Values estimated by a neural network for real and hypothetical materials (not first-principles results)

When amorphous Al0.9Tm0.1O1.5 on GaN is calculated with ML-r2SCAN with hybrid band edges (remark: a learned potential made the glass; this method failed a lab check; 4f levels left out), the conduction band offset ΔEc (positive if lower in GaN) is 2.46 eV.
We ran ML-DFT-r2SCAN on a dilute solid solution of lanthanum in Sn (#141) and found that its solution enthalpy referenced to the pure solute element is -1.61 eV.
When a dilute Sc solute in Cu (Fm-3m) is calculated with ML-DFT-r2SCAN, the solution enthalpy referenced to the pure solute element is 0.03 eV.
We ran ML-r2SCAN+rVV10 with HSE06 band edges on 1L-arsenene on a Ni(111) electrode (remark: this method failed a lab check) and found that its n-type Schottky barrier height is 0.86 eV.
We ran ML-r2SCAN+rVV10 on the (110) surface of W5Ag2Th3Se3N6 (#74) and found that its surface energy σ is 1.51 J/m^2.
We ran ML-r2SCAN+rVV10 with HSE06 band edges on a film of RbF(100) on WSe2(0001) and found that its valence band offset ΔEv (positive if lower in WSe2) is -2.57 eV.
When NbCuGa2 (P4/mmm) is calculated with ML-DFT-r2SCAN, the G-modulus is 86 GPa.
We ran ML-r2SCAN+rVV10 on 1L-α-In2Se3 (octahedral In down) on a TiN(100) electrode and found that its work per unit area to rigidly separate the interface is 1.04 J/m^2.
We ran ML-r2SCAN+rVV10 on a-GeSbTeS (atomic ratio Ge:Sb:Te:S = 9:14:62:15) (remark: a learned potential made the glass) and found that its formation energy is 0.00 eV per atom.
When a CuPd(110) coating on pseudobrookite-structured Ta3N5(110) is calculated with ML-r2SCAN+rVV10 (remark: this method failed a lab check), the work of interfacial separation per unit area is 1.83 J/m^2.
When Cu2Ca2Ge3 (#63) is calculated with ML-DFT-r2SCAN, the enthalpy of formation is -0.47 eV per atom.
We ran ML-DFT-r2SCAN on Bi and Ac on each other's sites in Ca2BiAcO6 (P21/c) (charge: 0) and found that its site-exchange energy for two neighboring atoms is 1.46 eV.
When CoCuBaF6 (#5) is calculated with ML-DFT-HSE06, the ε∞ is 2.20.
When GaRh5Y5 (#160) is calculated with ML-DFT-r2SCAN, the Drude plasma energy ħΩ_p is 2.72 eV.
We ran ML-r2SCAN+rVV10 on a Sn(100) coating on rhombohedral trifluoride-structured AlF3(10−10) (remark: this method failed a lab check) and found that its work of interfacial separation per unit area is 0.19 J/m^2.
When Ce3O4 (#220) is calculated with ML-r2SCAN+rVV10, the mean linear CTE at 300 K is 10.9 ppm/°C.
We ran ML-r2SCAN with HSE06's shift on amorphous Si45Al38Sr17 oxide (remark: a learned potential made the glass; this method failed a lab check) and found that its predicted Tauc gap is 6.30 eV.
We ran ML-DFT-r2SCAN on AuIn3Al4Zr4 (#6) and found that its enthalpy of formation is -0.48 eV per atom.
When Al2Zr2Ca2C3 (#12) is calculated with ML-DFT-r2SCAN, the G-modulus is 55 GPa.
We ran ML-r2SCAN and r2SCAN+rVV10 on PrCsSe2 (#166) and found that its static k value is 12.4.
We ran ML-DFT-r2SCAN on TmKO2 (#141) (remark: without LO-TO splitting) and found that its highest optical phonon frequency at Γ is 470 cm-1.
When BaY6Si2GeBi2S4 (P4/nmm) is calculated with ML-DFT-r2SCAN, the B0 is 67 GPa.
We ran ML-DFT-r2SCAN on Y2BPO7 (#74) and found that its hole effective mass mh* is 2.13 m_0.
When the CaSn0.75Ti0.25O3/K0.5Ag0.5TaO3 interface (substrate: CaZrO3(001)) is calculated with an ML model of a dielectric-dependent hybrid + SOC (remark: this method failed a lab check), the conduction band offset ΔEc (positive if lower in CaSn0.75Ti0.25O3) is -0.93 eV.
When the (110) surface of GaZn2FeTe4 (#121) is calculated with ML-r2SCAN+rVV10, the surface energy σ is 0.48 J/m^2.
We ran ML-r2SCAN, from the Fermi surface on ReV4GeN3 (#5) and found that its ⟨ħω_p⟩ is 2.59 eV.
When amorphous Se72Al28 oxide is calculated with ML-DFT-r2SCAN (remark: a learned potential made the glass), the formation energy is -1.91 eV per atom.
We ran ML-DFT-r2SCAN on amorphous La56Si39Ti5 oxynitride with 11% N (remark: a learned potential made the glass) and found that its formation energy is -3.21 eV per atom.
When GaNb2C (#166) is calculated with ML-DFT-PBEsol, the G-modulus is 97 GPa.
We ran ML-DFT-r2SCAN on Ir18Cu9Ti23Sc8N17 (#221) and found that its enthalpy of formation is -1.24 eV per atom.
We ran ML-r2SCAN+rVV10 on O8H8P6CdS2 (#14) and found that its B0 is 17.0 GPa.
When AcGeSb (#129) is calculated with ML-r2SCAN+rVV10, the enthalpy of formation is -0.80 eV per atom.